Surrogate-model predictions

formula & space group & system & theory & result \\
\hline
4H-SiC & - & complex of an Ag atom occupying a C site and Si substituting for C & ML-predicted HSE06 & stabilization energy of the pair in Ag_C(+1) + Si_C(0) → Ag_C–Si_C(+1) 0.91 eV \\
rutile GeO2 & - & Li_Ge-Si_O pair & surrogate HSE06 & reaction energy gain for Li_Ge(-3) + Si_O(0) → Li_Ge–Si_O(-3) 0.67 eV \\
polar orthorhombic HfO2 & - & W at a site normally held by Hf directly beside substitutional Mg on the Hf site & estimated HSE06 & fixed-charge binding energy (q = +2) 0.52 eV \\
wurtzite GaN & P63mc & In_Ga-Nb_Ga complex & ML-estimated HSE06 & energy gain upon In_Ga(0) + Nb_Ga(+1) → In_Ga–Nb_Ga(+1) 0.11 eV \\
monoclinic ZrO2 & P21/c & nearest-neighbour configuration of Ti on the Zr sublattice and the Cr interstitial & ML-HSE06 & energy gain upon Ti_Zr(0) + Cr_i(+1) → Ti_Zr–Cr_i(+1) 0.42 eV \\
wurtzite ZnO & - & F on the O site next to interstitial K & surrogate HSE06 & binding energy for all-neutral constituents -0.5 eV \\
silicon & - & substitutional S on the Si site directly beside Pd on the Si sublattice & ML-predicted HSE06 & stabilization energy of the pair in Pd_Si(0) + S_Si(+1) → Pd_Si–S_Si(+1) 1.54 eV \\
InGaZnO4 & P2/m & La_Ga-La_Ga complex, an ordered alloy & surrogate HSE06 & defect-pair binding energy for La_Ga(0) + La_Ga(+1) → La_Ga–La_Ga(+1) 0.24 eV \\
Hf0.5Zr0.5O2 in hafnia's polar orthorhombic form, with Hf and Zr in alternate (001) planes & - & Re_Hf-Ti_Zr complex & ML-HSE06 & binding energy evaluated at mid-gap 0.13 eV \\